# Estimates from a network trained on simulations for possibly hypothetical materials

Within ML-r²SCAN+rVV10, Sc3MnCrSe7 (space group P1) (remark: without LO-TO splitting) is found to have a maximum zone-center phonon frequency (no LO-TO splitting) of 288 cm⁻¹. Within ML-r²SCAN+U, SrMnO₃ (space group Pnma, #62) (remark: without LO-TO splitting) is found to have a maximum zone-center phonon frequency (no LO-TO splitting) of 755 cm⁻¹. CuCd₂AlSe₂S₂ (space group P1, #1) was studied in ML-r²SCAN+rVV10 (remark: without LO-TO splitting), where its maximum zone-center phonon frequency (no LO-TO splitting) equals 419 cm⁻¹. Within ML-r²SCAN0, RbKCdO₂ (space group I4mm, #107) (remark: without LO-TO splitting) is found to have a maximum zone-center phonon frequency (no LO-TO splitting) of 575 cm⁻¹. Within ML-r²SCAN, V₃NB (space group P6₃/mcm, #193) (remark: without LO-TO splitting) is found to have a maximum zone-center phonon frequency (no LO-TO splitting) of 772 cm⁻¹. Within ML-r²SCAN+rVV10, LaAgP₂Se₆ (space group P3̄1c, #163) (remark: without LO-TO splitting) is found to have a maximum zone-center phonon frequency (no LO-TO splitting) of 463 cm⁻¹. Within ML-r²SCAN+rVV10, MgAl₂Cl₈ (space group C2/c, #15) (remark: without LO-TO splitting) is found to have a maximum zone-center phonon frequency (no LO-TO splitting) of 566 cm⁻¹. Sr₆Ta₄Zn₂Co₃O₂₂ (space group Cmc2₁, #36) was studied in ML-r²SCAN+U (remark: without LO-TO splitting), where its maximum zone-center phonon frequency (no LO-TO splitting) equals 852 cm⁻¹. Mg₄ZnS₅ (space group P2₁, #4) was studied in ML-r²SCAN0 (remark: without LO-TO splitting), where its maximum zone-center phonon frequency (no LO-TO splitting) equals 377 cm⁻¹. Ge₃As₄ (space group P4̄3m, #215) was studied in ML-r²SCAN (remark: without LO-TO splitting), where its maximum zone-center phonon frequency (no LO-TO splitting) equals 278 cm⁻¹. Y₂S₂(S₂) (space group P3̄m1, #164) was studied in ML-r²SCANh (remark: without LO-TO splitting), where its maximum zone-center phonon frequency (no LO-TO splitting) equals 369 cm⁻¹. Within ML-r²SCAN, K₁₄LiFeSi₈Sn₈ (space group P1̄, #2) (remark: without LO-TO splitting) is found to have a maximum zone-center phonon frequency (no LO-TO splitting) of 464 cm⁻¹. Na₃PaGe₂S₆ (space group Cm, #8) was studied in ML-r²SCAN+rVV10 (remark: without LO-TO splitting), where its maximum zone-center phonon frequency (no LO-TO splitting) equals 337 cm⁻¹. Ta₁₈Ag₆TeSe₂ (space group Amm2, #38) was studied in ML-r²SCAN0 (remark: without LO-TO splitting), where its maximum zone-center phonon frequency (no LO-TO splitting) equals 271 cm⁻¹. Within ML-r²SCAN, RbTiO(AsO4) (space group Pna21) (remark: without LO-TO splitting) is found to have a maximum zone-center phonon frequency (no LO-TO splitting) of 963 cm⁻¹. KVO₃ (space group Cm, #8) was studied in ML-HSE06 (remark: without LO-TO splitting), where its maximum zone-center phonon frequency (no LO-TO splitting) equals 987 cm⁻¹. MgMn₂Si₂O₈ (space group Pbcn, #60) was studied in ML-r²SCAN (remark: without LO-TO splitting), where its maximum zone-center phonon frequency (no LO-TO splitting) equals 1076 cm⁻¹. FePSe₄ (space group C2/m, #12) was studied in ML-r²SCAN+rVV10 (remark: without LO-TO splitting), where its maximum zone-center phonon frequency (no LO-TO splitting) equals 440 cm⁻¹. Within ML-r²SCAN+U, BaMnNb₂O₈ (space group I4̄, #82) (remark: without LO-TO splitting) is found to have a maximum zone-center phonon frequency (no LO-TO splitting) of 875 cm⁻¹. MnAsS₄ (space group P2₁/c, #14) was studied in ML-HSEsol (remark: without LO-TO splitting), where its maximum zone-center phonon frequency (no LO-TO splitting) equals 441 cm⁻¹. Within ML-r²SCAN, AlCrSe₃ (space group Pnma, #62) (remark: without LO-TO splitting) is found to have a maximum zone-center phonon frequency (no LO-TO splitting) of 412 cm⁻¹. CdRuTeO₆ (space group C2/m, #12) was studied in ML-PBEsol+U (remark: without LO-TO splitting), where its maximum zone-center phonon frequency (no LO-TO splitting) equals 707 cm⁻¹. eulytine-type Ge₃Bi₄O₁₂ was studied in ML-r²SCAN (remark: without LO-TO splitting), where its maximum zone-center phonon frequency (no LO-TO splitting) equals 819 cm⁻¹. Within ML-r²SCAN+U, Mn₂HF₃ (space group Cmcm, #63) (remark: without LO-TO splitting) is found to have a maximum zone-center phonon frequency (no LO-TO splitting) of 1388 cm⁻¹.